compound; functional; free energy change per solute atom on segregation from the bulk to grain boundaries [eV]
Zr in Al at 900 K; ML-r2SCAN meta-GGA; -0.42
Ir in the Al matrix (T = 500 K); ML-r2SCAN meta-GGA; -0.63
Sc in the Cu matrix (T = 550 K); ML-r2SCAN meta-GGA; -0.83
In in the Au matrix (T = 600 K); ML-r2SCAN meta-GGA; -0.25
Cl in the Al matrix (T = 850 K); ML-r2SCAN meta-GGA; -1.39
Ru in the Ti matrix (T = 700 K); ML-r2SCAN meta-GGA; -0.53
Ge in the Ni matrix (T = 650 K); ML-r2SCAN meta-GGA; -0.37
Ni in Ir at 800 K; ML-r2SCAN meta-GGA; -0.22